# Neural-network predictions for known or invented materials

We ran ML-r²SCAN on tetragonal Zr$_{6}$AgAu in I4/mmm and found that its unscreened plasma frequency is 3.2 eV.
We ran ML-r²SCAN+U and HSE06 on triclinic Pb$_{5}$Hf$_{5}$O$_{14}$ in P1 and found that its ion-clamped dielectric constant is 5.8.
We ran ML-HSE on rhombohedral ScInF₆(0001) in R3̄, #148 (from the bulk band edges) and found that its ionization potential (IP) is 12.1 eV.
We ran ML-r²SCAN on tetragonal MgGaCuAs$_{4}$Se$_{9}$ in P42$_{1}$2 and found that its predicted bandgap energy is 0.9 eV.